crystal; space group; system; functional; remark; result
N2STi3; P6_3/mmc; migration of the sulfur vacancy, path: the easiest; ML-r2SCAN on a learned potential's paths; -; diffusion barrier 2.68 eV
Ag3Se4Ta; P-43m; (110) surface plane; ML-r2SCAN meta-GGA; -; surface formation energy 0.39 J/m2
CrMn4Mo; F-43m; -; ML-r2SCAN meta-GGA; -; B0 95 GPa
C9H12N2O; P21; -; ML-HSE06 hybrid DFT; -; estimated E_gap 4.66 eV
AgMg2AlS4; Pmn21; -; ML-HSE06 hybrid DFT; -; formation energy from the elements -1.25 eV per atom
BaZr deposited on a-ZrO2; -; -; ML-r2SCAN meta-GGA; "a learned potential made the glass; this method failed a lab check"; effective gate work function φm,eff 3.56 eV
Hf3O8Pb; P2/m; (201) surface plane; ML-r2SCAN+rVV10; -; ionization energy 7.15 eV
AlInP2(001) [zincblende (100)]/AgScO2(01-12) interface; -; -; ML-r2SCAN+rVV10 with HSE06 band edges; -; valence band discontinuity ΔEv (positive if higher in AlInP2) 1.49 eV
melt-quenched amorphous N44Si56 (density 2.537 g/cm³); -; -; ML-r2SCAN meta-GGA; a learned potential made the glass; static k value 10.7
amorphous Sn56In20Mo13Si11 oxide; -; -; ML-r2SCAN meta-GGA; a learned potential made the glass; static k value 13.7
ML WSi2N4 on a TaSe2 electrode; -; -; ML-r2SCAN+rVV10 with HSE06 band edges; this method failed a lab check; electron injection barrier 2.33 eV
melt-quenched amorphous Zr68O32 (density 3.125 g/cm³); -; -; ML-r2SCAN+rVV10; a learned potential made the glass; energy of formation from the elements -1.26 eV per atom